Estimates for ideal, clean interfaces

Im-3m K(100) on Pnma Co2Si(001) was studied in estimated r2SCAN+rVV10, where its work of separation equals 1.06 J/m².